formula; space group; method; result
Ir5In3S12; C2/c; ML-r2SCAN; hole polaron stabilization energy 12.6 meV
La4CuGaAs2F2; P-6m2; ML-r2SCAN; reflectance at 633 nm 35.4 %
monoclinic HfSe3 (001) on a rhombohedral Sr3P2O8 (01-12) substrate; -; ML-r²SCAN+rVV10 with HSE06 band edges; CBO (HfSe3 relative to Sr3P2O8) -5.17 eV
MnLiTl2As2; Ibam; ML-r2SCAN; spin polarization ratio at the Fermi level 50 %